TiB (001)/ScNi2 (100) | ML-r2SCAN+rVV10 | contact potential difference (CPD): -0.52 eV
Sn (110)/Pt2Si3 (10-10) | ML-r2SCAN+rVV10 | contact potential difference (CPD): -0.38 eV
Bi (0001)/PdTe (10-11) | ML-r2SCAN+rVV10 | contact potential difference (CPD): -0.71 eV
hexagonal NbN (10-11)/YAg (110) | ML-r2SCAN+rVV10 | contact potential difference (CPD): 0.33 eV
Na (110)/rhombohedral Ni3N (10-14), coincidence cell 2 | ML-r2SCAN+rVV10 | contact potential difference (CPD): -1.67 eV
Fe3Al (110)/LaPb3 (110) | ML-r2SCAN+rVV10 | contact potential difference (CPD): 1.18 eV
Cu (111)/V2GaC (0001), coincidence cell 2 | ML-r2SCAN+rVV10 | contact potential difference (CPD): 0.05 eV
HfSiS (001)/MgB2 (0001), coincidence cell 2 | ML-r2SCAN+rVV10 | contact potential difference (CPD): -0.81 eV
Pt2Te3 (0001)/Cr2AlC (0001) | ML-r2SCAN+rVV10 | contact potential difference (CPD): -0.10 eV
TiN (100)/MnGa (001), coincidence cell 2 | ML-r2SCAN+rVV10 | contact potential difference (CPD): -1.16 eV
Pm-3m VIr3(110) on Im-3m K(110) | ML-r2SCAN+rVV10 | contact potential difference (CPD): 2.32 eV
Al (111)/V (100), coincidence cell 2 | ML-r2SCAN+rVV10 | contact potential difference (CPD): 0.27 eV
Cmcm YSi(001) on P63/mmc Ti2AlN(0001) | ML-r2SCAN+rVV10 | contact potential difference (CPD): -1.62 eV
C2/c Cu6Sn5(001) on P63/mmc Ti(0001) | ML-r2SCAN+rVV10 | contact potential difference (CPD): -0.23 eV
MgCu2 (111)/TbHg (100), coincidence cell 4 | ML-r2SCAN+rVV10 | contact potential difference (CPD): 0.99 eV
PtCoO2 (0001)/Ag2F (01-11) | ML-r2SCAN+rVV10 | contact potential difference (CPD): 0.52 eV